At the ML-DFT-r2SCAN level, Si4Ta2Th3 [R-3, #148] shows a sunlight absorbed by an opaque piece of 44.7 %.
At the ML-DFT-r2SCAN level, Co14Ga15N [P4] shows a sunlight absorbed by an opaque piece of 48.4 %.
According to ML-r2SCAN+rVV10, La2MgS4Sr [P2/m, #10] has a sunlight absorbed by an opaque piece of 61.0 %.
According to ML-DFT-r2SCAN, AlAu8BiNi2Sn9 [R3m, #160] has a sunlight absorbed by an opaque piece of 28.1 %.
At the ML-DFT-r2SCAN level, Mo2PdTa3 [P4/mmm, #123] shows a sunlight absorbed by an opaque piece of 38.2 %.
According to ML-DFT-r2SCAN, Hf2Ir2La [I4/mmm, #139] has a sunlight absorbed by an opaque piece of 46.9 %.
At the ML-DFT-r2SCAN level, Au5BiInPd6Zn5 [C2/m, #12] shows a sunlight absorbed by an opaque piece of 30.2 %.
According to ML-DFT-r2SCAN, Au3Hf22Mg11Sc2Y [P-42m, #111] has a sunlight absorbed by an opaque piece of 39.6 %.
According to ML-DFT-r2SCAN, CrP2Pt [P4/mmm, #123] has a sunlight absorbed by an opaque piece of 45.8 %.
According to ML-DFT-r2SCAN, Ga3NiPt12 [P4/mmm, #123] has a sunlight absorbed by an opaque piece of 34.9 %.
According to ML-DFT-r2SCAN, InRu2Sn2 [Pmmn, #59] has a sunlight absorbed by an opaque piece of 49.6 %.
According to ML-DFT-r2SCAN, CoLa4Sb [P21/m, #11] has a sunlight absorbed by an opaque piece of 46.1 %.
At the ML-DFT-r2SCAN level, BiO2P4Sc [P2/m, #10] shows a sunlight absorbed by an opaque piece of 58.9 %.
At the ML-r2SCAN+rVV10 level, Bi2GeMg [P-4m2, #115] shows a sunlight absorbed by an opaque piece of 51.7 %.
At the ML-DFT-r2SCAN level, Cu2GeSr [P63/mmc, #194] shows a sunlight absorbed by an opaque piece of 44.9 %.
According to ML-r2SCAN+rVV10, Ba2NiSb3 [Fmmm, #69] has a sunlight absorbed by an opaque piece of 55.1 %.
According to ML-DFT-r2SCAN, Ca5Ir4Ni [P4/mmm, #123] has a sunlight absorbed by an opaque piece of 30.9 %.
At the ML-DFT-r2SCAN level, Mo2PdIn8 [P-1] shows a sunlight absorbed by an opaque piece of 44.4 %.
According to ML-DFT-r2SCAN, Ir3Nb [Pm-3m, #221] has a sunlight absorbed by an opaque piece of 38.2 %.
According to ML-DFT-r2SCAN, Hf3Ni2Zr [Pmc21, #26] has a sunlight absorbed by an opaque piece of 43.3 %.
According to ML-DFT-r2SCAN, C2P3Sc8 [P3m1, #156] has a sunlight absorbed by an opaque piece of 59.1 %.
At the ML-DFT-r2SCAN level, Hf6IrTe2 [P4bm, #100] shows a sunlight absorbed by an opaque piece of 44.8 %.
According to ML-DFT-r2SCAN, B3Lu4OZr8 [R-3m, #166] has a sunlight absorbed by an opaque piece of 45.8 %.
At the ML-DFT-r2SCAN level, Ta3Ti2Co12W8Au25 [P42mc] shows a sunlight absorbed by an opaque piece of 36.5 %.